Estimates from a network trained on simulations for possibly hypothetical materials (not calculations).

Within ML-r2SCAN+U, Cu3(BO3)2 (space group P-62m) is found to have a maximum magnetic moment on an individual atom of 0.7 μ_B.